# Values estimated by a neural network (not first-principles results)

| crystal | theory | remark | barrier height ΦBn [eV] |
|---|---|---|---|
| Fd-3m YNi2(100) on C2/m Ga2O3(100), fit 2 | ML-r2SCAN+rVV10 with HSE06 band edges | this method failed a lab check | 0.00 |
| film of Re(0001) on SrCaSi(001) | ML-r2SCAN+rVV10 with HSE06 band edges | this method failed a lab check | 0.37 |
| film of LaTe(100) on ScPtSb(110) | ML-r2SCAN+rVV10 with HSE06 band edges | this method failed a lab check | 0.82 |
| film of Nb(110) on Nd2O2Te(103) | ML-r2SCAN+rVV10 with HSE06 band edges | this method failed a lab check; 4f levels left out | 0.44 |
| film of V3Sn(110) on PdS2(001) | ML-r2SCAN+rVV10 with HSE06 band edges | this method failed a lab check | 0.42 |
| film of LaRu2(110) on CdTe(110) | ML-r2SCAN+rVV10 with HSE06 band edges | this method failed a lab check | 0.09 |
| P63/mmc Ti2GaC(10-10) on C2/m Al2O3(100) | ML-r2SCAN+rVV10 with HSE06 band edges | this method failed a lab check | 1.99 |
| Pnma Ni2Si(001) on Pmc21 ScAlN2(100) [wurtzite (11-20)] | ML-r2SCAN+rVV10 with HSE06 band edges | this method failed a lab check | 2.02 |
| film of Mg(0001) on PbS(100) | ML-r2SCAN+rVV10 with HSE06 band edges | this method failed a lab check | -0.28 |
| film of fcc Co(110) on InAs(110) | ML-r2SCAN+rVV10 with HSE06 band edges | this method failed a lab check | -0.39 |
| P4/mbm Mo3B2(110) on Pmn21 AgCd2GaS4(100) | ML-r2SCAN+rVV10 with HSE06 band edges | this method failed a lab check | 0.36 |
| Pnma Ni2Si(001) on Fddd Sc2S3(001) | ML-r2SCAN+rVV10 with HSE06 band edges | this method failed a lab check | 0.31 |